Surrogate-model predictions for materials that may not exist.

compound; symmetry; case; functional; remark; result
In0.8125Ga0.1875As0.375P0.625/In0.625Ga0.375As0.9375P0.0625 heterojunction on InP(001); -; -; ML-HSE06 + SOC; this method failed a lab check; electron barrier from the first layer into the second -0.21 eV
P63/mmc Nb4AlC3(0001) on P-62m SrAs(10-10), fit 2; -; -; ML-r2SCAN+rVV10 with HSE06 band edges; this method failed a lab check; electron barrier -0.11 eV
Mg2Ti6Co3MoPd12; P2/m; neutral Ti vacancy, Ti-rich; ML-r2SCAN; -; defect formation energy 2.20 eV
KGa2VO6; C2/c; H at an interstitial site (H_i); ML-DD-RSH-CAM; further charges may be stable; transition level above valence band (+1/0) 3.63 eV
CaY2HfSe6; C2; -; ML-vdW-DF-cx; -; energy of formation -1.77 eV/atom
Zr5Al2Sn3O19; R-3m; -; ML-HSE06; -; estimated band gap 4.58 eV
Sr2As6O11; P63/mcm; Sb on the As site (SbAs), optimal growth conditions for forming the defect; ML-r2SCAN with HSE06 band edges; further charges may be stable; formation energy with Fermi level in mid gap 0.58 eV
wurtzite-stannite Cu2MgSiSe4(110) contacted by TiSi2(010) [Cmcm]; -; -; ML-r2SCAN+rVV10 with HSE06 band edges; this method failed a lab check; electron barrier 0.91 eV
amorphous P60La40 oxynitride with 50% N; -; -; ML-r2SCAN+rVV10; a learned potential made the glass; formation energy -2.19 eV/atom
ZnSrSnS3; P3m1; -; ML-r2SCAN+rVV10; -; energy of formation -1.24 eV/atom
a-SnO2-Ga2O3-ZnO (molar ratio 75.9:14.9:9.2); -; -; ML-r2SCAN+rVV10; a learned potential made the glass; density 6.28 g/cm³
Rb2MgGeTe4; I-42m; -; ML-r2SCAN+rVV10; -; mean lattice thermal conductivity with one isotope of each element at 300 K by the Boltzmann equation in r2SCAN 1.23 W/(m K)